# Properties predicted by machine learning for materials that may not exist (not first-principles results)

GaB₃N₄ (Pmn2₁, orthorhombic), nitrogen-on-boron antisite defect
functional: ML-HSE06 hybrid DFT
remark: further charges may be stable
(+/0) donor level below the conduction band: 3.3 eV

ZnRb₂H₄ (Pnma, orthorhombic), erbium substituting for zinc
functional: ML-r2SCAN with HSE06 band edges
remark: further charges may be stable; 4f levels left out
(+/0) donor level below the conduction band: 1.3 eV

Cu2CdGeTe2Se2 (Fmm2), In on Cd's site
functional: ML-HSE06 hybrid DFT
remark: further charges may be stable
(+/0) donor level below the conduction band: 0.0 eV

strontium orthostannate (Cmce, orthorhombic), lithium substituting for strontium
functional: ML-DD-RSH-CAM
remark: further charges may be stable
(+/0) donor level below the conduction band: 4.4 eV

Sc₂GeTe₄ (C2/m, monoclinic), zirconium substituting for scandium
functional: ML-DD-RSH-CAM
remark: further charges may be stable
(+/0) donor level below the conduction band: 0.0 eV

zirconium silicate (I4₁/a, tetragonal), niobium substituting for zirconium
functional: ML-HSE06 hybrid DFT
remark: further charges may be stable
(+/0) donor level below the conduction band: 2.8 eV

TiGe₃Te₈O₂₄ (P2₁/c, monoclinic), germanium-site vacancy
functional: ML-HSE06 hybrid DFT
remark: further charges may be stable
(+/0) donor level below the conduction band: 3.4 eV

CdGeAs2 (I-42d), Cr on Cd's site
functional: ML-r2SCAN+rVV10 with HSE06 band edges
remark: further charges may be stable
(+/0) donor level below the conduction band: 0.5 eV

Mo₂SiS₆ (C2/m, monoclinic), molybdenum-site vacancy
functional: ML-r2SCAN+rVV10 with HSE06 band edges
remark: further charges may be stable
(+/0) donor level below the conduction band: 1.1 eV

Be2C (Fm-3m), N on C's site
functional: ML-DD-RSH-CAM
remark: further charges may be stable
(+/0) donor level below the conduction band: 0.0 eV

Mg₂TeSe (I4̄2d, tetragonal), fluorine substituting for selenium
functional: ML-HSE06 hybrid DFT
remark: further charges may be stable
(+/0) donor level below the conduction band: 0.9 eV

magnesium silicon nitride (Pna2₁, orthorhombic), aluminum substituting for magnesium
functional: ML-HSE06 hybrid DFT
remark: further charges may be stable
(+/0) donor level below the conduction band: 0.4 eV

In₂Ca₂O₅ (C2/m, monoclinic), hydrogen interstitial defect
functional: ML-HSE06 hybrid DFT
remark: further charges may be stable
(+/0) donor level below the conduction band: 0.0 eV

PdBaTe (I4₁md, tetragonal), antimony substituting for tellurium
functional: ML-r2SCAN+rVV10 with HSE06 band edges
remark: further charges may be stable
(+/0) donor level below the conduction band: 1.1 eV

titanium dioxide (I4₁/amd, tetragonal), carbon substituting for oxygen
functional: ML-DD-RSH-CAM
remark: further charges may be stable
(+/0) donor level below the conduction band: 1.3 eV

Mg5Al3Ga5Rh2O20 (C2/c), Co on Ga's site
functional: ML-HSE06 hybrid DFT
remark: further charges may be stable
(+/0) donor level below the conduction band: 3.3 eV

C₉H₅N₃ (P2₁/c, monoclinic), silicon substituting for nitrogen
functional: ML-r2SCAN+rVV10 with HSE06 band edges
remark: further charges may be stable
(+/0) donor level below the conduction band: 2.3 eV

In₂LiSbSe₂ (I4̄m2, tetragonal), indium-on-lithium antisite defect
functional: ML-r2SCAN with HSE06 band edges
remark: further charges may be stable
(+/0) donor level below the conduction band: 0.0 eV

Ga2S3 (P61), Si on Ga's site
functional: ML-r2SCAN with HSE06 band edges
remark: further charges may be stable
(+/0) donor level below the conduction band: 0.6 eV

Hf₃GeO₈ (I4̄2m, tetragonal), niobium substituting for hafnium
functional: ML-HSE06 hybrid DFT
remark: further charges may be stable
(+/0) donor level below the conduction band: 2.8 eV

aluminum niobate (C2/m, monoclinic), niobium self-interstitial
functional: ML-HSE06 hybrid DFT
remark: further charges may be stable
(+/0) donor level below the conduction band: 1.0 eV

CdMgSe₂ (P4̄m2, tetragonal), indium substituting for cadmium
functional: ML-r2SCAN+rVV10 with HSE06 band edges
remark: further charges may be stable
(+/0) donor level below the conduction band: 0.0 eV

Ga7FeS12 (Amm2), Ir on Ga's site
functional: ML-HSE06 hybrid DFT
remark: further charges may be stable
(+/0) donor level below the conduction band: 1.6 eV

RaO₂ (R3̄, rhombohedral), nickel substituting for radium
functional: ML-HSE06 hybrid DFT
remark: further charges may be stable
(+/0) donor level below the conduction band: 3.2 eV